Surrogate-model predictions for known or invented materials (not calculations).

When Y7In2Sn2AuSe11 [No. 5] is calculated with ML-r²SCAN+rVV10, the K_0 is 53 GPa.

We ran ML-r2SCAN on Rb3NiSn2Se2 [No. 63] and found that its estimated E_g is 0.06 eV.

We ran ML-r2SCAN on an amorphous SiO2/HfO2 gate stack with 50% Cs–50% Tl oxide dipole layer (remark: a learned potential made the glass; this method failed a lab check; the HfO2 is largely crystalline) and found that its threshold voltage shift ΔV_th is -1.722 V.

When Y5ZrNb4Cu3 [P-31m] is calculated with ML-r2SCAN, the intraband plasma frequency is 2.69 eV.